{"compound": "MnLi2B3 (manganese lithium boride)", "space_group": "Cmcm", "method": "ML-r2SCAN meta-GGA", "G-modulus [GPa]": 73}
{"compound": "PrSiP3", "space_group": "Pna21", "system": "(001) face", "method": "ML-r2SCAN meta-GGA", "remark": "4f levels left out", "ionization energy [eV]": 5.01}
{"compound": "Co2Te3P3Ir", "space_group": "P213", "system": "temperature: 300", "method": "ML-r2SCAN meta-GGA", "average lattice thermal conductivity κL at 300 K without isotope scattering (Boltzmann transport equation, r2SCAN) [W/(m·K)]": 14.2}
{"compound": "interface of NaSb0.75Ta0.25O3 with LaLu0.25Sc0.75O3 on AgTaO3(001)", "method": "an ML model of a dielectric-dependent hybrid + SOC", "remark": "this method failed a lab check", "conduction band offset ΔEc (positive if lower in the first layer) [eV]": 3.00}
{"compound": "interface of MgTe0.6875S0.3125 with GaSb on InP(001)", "method": "ML-HSE06 + SOC", "remark": "this method failed a lab check", "valence band offset ΔEv (positive if lower in the second layer) [eV]": -1.56}
{"compound": "NdWO4F", "space_group": "Pbam", "method": "ML-HSE06 hybrid DFT", "remark": "4f levels left out", "estimated energy band gap [eV]": 5.84}
{"compound": "LiBaBeO(BO3)", "space_group": "P31c", "method": "ML-r2SCAN meta-GGA", "bulk modulus B0 [GPa]": 97}
{"compound": "Na6HBr3F2", "space_group": "C2/m", "method": "ML-r²SCAN+rVV10", "mh* [m0]": 5.4}
{"compound": "Ba4ThBe6W2N12", "space_group": "Cm", "method": "ML-HSE06 hybrid DFT", "high-frequency dielectric constant ε∞": 5.32}
{"compound": "BaTiO3/BiYO3 on SrSnO3(001)", "method": "an ML model of a dielectric-dependent hybrid + SOC", "remark": "this method failed a lab check", "valence band offset ΔEv (positive if lower in the second layer) [eV]": -0.83}
{"compound": "Sr2Pt", "space_group": "Fm-3m", "system": "(111) surface", "method": "an ML model of the study of adsorption in HSE06 (starting from r²SCAN+rVV10's structures)", "adsorption energy E_ads of CO calculated with the HSE06 hybrid functional [eV]": -1.20}
{"compound": "La2O3-ZrO2-Al2O3 glass (molar ratio 53.1:43.8:3.1)", "method": "ML-r²SCAN+rVV10", "remark": "a learned potential made the glass", "ρ [g/cm^3]": 5.95}